NiHg2F6 in P4_2/mnm, evaluated at temperature T = 300 K | ML-r2SCAN | tunnelling contribution as a percentage of thermal conductivity 21.1
Sr2GaSbO6 in R3, evaluated at temperature T = 300 K | ML-r2SCAN+U | tunnelling contribution as a percentage of thermal conductivity 15.1
C12H16NiS8 in Cm, evaluated at temperature T = 300 K | ML-r2SCAN+rVV10 | tunnelling contribution as a percentage of thermal conductivity 17.8
BaNa2Sr2ZnMoO9 in I4/mcm, evaluated at temperature T = 300 K | ML-r2SCAN+U | tunnelling contribution as a percentage of thermal conductivity 29.0
Nb4Ag2SnPb2O15 in P1, at 300 K | ML-r2SCAN | tunnelling contribution as a percentage of thermal conductivity 49.2
PrSiSe3 in P2_1/c, evaluated at temperature T = 300 K | ML-r2SCAN | tunnelling contribution as a percentage of thermal conductivity 12.9
Rb2NaBiBr6 in P-3m1, at 300 K | ML-r2SCAN+rVV10 | tunnelling contribution as a percentage of thermal conductivity 33.5
CaCdO2 in Pnma, evaluated at temperature T = 300 K | ML-r2SCAN | tunnelling contribution as a percentage of thermal conductivity 12.0
ordered MgSn0.5Si0.5P2 in I-4, evaluated at temperature T = 300 K | ML-r2SCAN+rVV10 | tunnelling contribution as a percentage of thermal conductivity 0.5
LaMoN3 in C2/c, evaluated at temperature T = 300 K | ML-r2SCAN | tunnelling contribution as a percentage of thermal conductivity 8.2
delafossite EuCuO2, evaluated at temperature T = 300 K | ML-r2SCAN | tunnelling contribution as a percentage of thermal conductivity 0.9
ScAsSe4 in P-1, evaluated at temperature T = 300 K | ML-r2SCAN+rVV10 | tunnelling contribution as a percentage of thermal conductivity 5.7
BiBMnO6 in P4_2nm, evaluated at temperature T = 300 K | ML-r2SCAN+U | tunnelling contribution as a percentage of thermal conductivity 3.2
Ca2Mg2SiGeO8 in P-1, at 300 K | ML-r2SCAN | tunnelling contribution as a percentage of thermal conductivity 19.9
MnAl2F8 in C2/m, evaluated at temperature T = 300 K | ML-r2SCAN+U | tunnelling contribution as a percentage of thermal conductivity 14.8
La3FeAlS7 in P6_3, evaluated at temperature T = 300 K | ML-r2SCAN | tunnelling contribution as a percentage of thermal conductivity 34.0
ordered Mg0.5Cd0.5Te in P-4m2, evaluated at temperature T = 300 K | ML-r2SCAN+rVV10 | tunnelling contribution as a percentage of thermal conductivity 1.1
FeGa2TeS3 in P1, evaluated at temperature T = 300 K | ML-r2SCAN+rVV10 | tunnelling contribution as a percentage of thermal conductivity 0.7
MgPdF6 in P-31c, at 300 K | ML-r2SCAN | tunnelling contribution as a percentage of thermal conductivity 4.8
NaTbSiS4 in P2_12_12_1, evaluated at temperature T = 300 K | ML-r2SCAN+rVV10 | tunnelling contribution as a percentage of thermal conductivity 22.2
BaAgVS4 in P2_1/m, evaluated at temperature T = 300 K | ML-r2SCAN+rVV10 | tunnelling contribution as a percentage of thermal conductivity 28.8
Ca2MgAs2 in Cmc2_1, evaluated at temperature T = 300 K | ML-r2SCAN+rVV10 | tunnelling contribution as a percentage of thermal conductivity 4.9
Ba2BeAl2Ga2S9O4 in Cc, evaluated at temperature T = 300 K | ML-r2SCAN | tunnelling contribution as a percentage of thermal conductivity 16.5
BaCaCdBi2 in Cmc21, at 300 K | ML-r2SCAN+rVV10 | tunnelling contribution as a percentage of thermal conductivity 5.4
GeSeO4 in Pnma, evaluated at temperature T = 300 K | ML-r2SCAN+U | tunnelling contribution as a percentage of thermal conductivity 6.5
KAgS2O7 in P-1, evaluated at temperature T = 300 K | ML-r2SCAN+U | tunnelling contribution as a percentage of thermal conductivity 43.6
thorium ditelluride in R-3m, evaluated at temperature T = 300 K | ML-r2SCAN+rVV10 | tunnelling contribution as a percentage of thermal conductivity 0.9
Cd2SbBr in I-42d, evaluated at temperature T = 300 K | ML-r2SCAN | tunnelling contribution as a percentage of thermal conductivity 19.2
La8Eu3Bi3O21 in Cmm2, at 300 K | ML-r2SCAN | tunnelling contribution as a percentage of thermal conductivity 29.8
ordered NbAg3Te1.6Se2.4 in P-43m, evaluated at temperature T = 300 K | ML-r2SCAN+rVV10 | tunnelling contribution as a percentage of thermal conductivity 6.7
LaZnBO4 in P-1, at 300 K | ML-r2SCAN | tunnelling contribution as a percentage of thermal conductivity 13.4
NbP2S6 in Fdd2, evaluated at temperature T = 300 K | ML-r2SCAN | tunnelling contribution as a percentage of thermal conductivity 6.6